Surrogate-model predictions

{"compound": "monoclinic HfO2", "system": "nearest-neighbour configuration of substitutional Nb on the Hf site and Nb occupying one Hf site", "method": "ML-estimated HSE06", "neutral complex dissociation energy [eV]": 0.13}
{"compound": "SiC", "system": "S_C with a neighbouring V_C carrying total charge -2, 3C", "method": "surrogate HSE06", "kinetic barrier to long-range diffusion [eV]": 4.37}